Machine-learning estimates, not calculations

When a nearest-neighbor Si_As–Mn_i pair in zinc-blende gallium arsenide is calculated with ML-HSE06 hybrid DFT, the binding energy (positive if they attract) (Si_As(-1) + Mn_i(+1) → Si_As–Mn_i(0)) is 0.63 eV.
We ran ML-HSE06 hybrid DFT on vanadium interstitial migration in zinc-blende aluminum arsenide (F-43m, no. 216) (q = +1) and found that its migration barrier is 1.28 eV.
When a nearest-neighbor Na_Cd–P_Te pair in zinc-blende cadmium telluride is calculated with ML-estimated HSE06 hybrid DFT, the binding energy (positive if they attract) (between neutral defects) is 1.07 eV.
When a nearest-neighbor N_P–Be_i pair in 3C-gallium phosphide is calculated with ML-HSE06 hybrid DFT, the binding energy (positive if they attract) (Fermi level at mid-gap) is 0.49 eV.
We ran surrogate HSE06 hybrid DFT on a nearest-neighbor Mn_Al–O_i pair in w-aluminum nitride and found that its binding energy (positive if they attract) (Mn_Al(0) + O_i(0) → Mn_Al–O_i(0)) is 0.86 eV.
When a nearest-neighbor La_Hf–O_i pair in monoclinic HZO (Pc, no. 7) (ordered arrangement of the alloy atoms) is calculated with ML-HSE06 hybrid DFT, the binding energy (positive if they attract) (between neutral defects) is 0.81 eV.
When a nearest-neighbor Mg_Hf–Nb_Si pair in hafnon (hafnium silicate) is calculated with surrogate HSE06 hybrid DFT, the binding energy (positive if they attract) (Mg_Hf(-2) + Nb_Si(-1) → Mg_Hf–Nb_Si(-3)) is -0.35 eV.
We ran ML-HSE06 hybrid DFT on a nearest-neighbor Hf_W–Zr_W pair in 2H-tungsten disulfide (P63/mmc, no. 194) (remark: shallow levels aren't counted) and found that its transition level above valence band (-1/-2) is 0.53 eV.
When a nearest-neighbor Be_Si–Zr_Si pair in quartz (silica) (P3221, no. 154) is calculated with surrogate HSE06 hybrid DFT, the binding energy (positive if they attract) (Be_Si(-2) + Zr_Si(0) → Be_Si–Zr_Si(-2)) is 0.27 eV.
We ran ML-predicted HSE06 hybrid DFT on a nearest-neighbor Ga_La–Y_La pair in A-lanthanum oxide and found that its binding energy (positive if they attract) (Fermi level at the conduction band's bottom) is -0.08 eV.
We ran ML-estimated HSE06 hybrid DFT on a nearest-neighbor Mg_Si–Fe_i pair in beta-silicon nitride (remark: shallow levels aren't counted) and found that its transition level above valence band (+1/0) is 0.88 eV.
When Ba on Hf's site next to P on Hf's site in monoclinic HfO2 (P21/c) is calculated with ML-HSE06 hybrid DFT, the binding energy (positive if they attract) (Fermi level at mid-gap) is 1.6 eV.
We ran ML-predicted HSE06 hybrid DFT on a nearest-neighbor Ti_Si–C_i pair in 4H-silicon carbide and found that its binding energy (positive if they attract) (between neutral defects) is 1.17 eV.
We ran ML-predicted HSE06 hybrid DFT on Ca on Si's site next to a vacancy of O in Si2N2O (Cmc21) and found that its binding energy (positive if they attract) (Fermi level at the conduction band's bottom) is 0.06 eV.
We ran ML-predicted HSE06 hybrid DFT on K on B's site next to Sc on B's site in BN (F-43m) (remark: shallow levels aren't counted) and found that its transition level below conduction band (+2/+1) is 5.47 eV.
We ran ML-predicted r2SCAN meta-GGA on Nb migration by the interstitial mechanism in InP (F-43m) (zinc-blende, charge +2) and found that its migration barrier is 1.55 eV.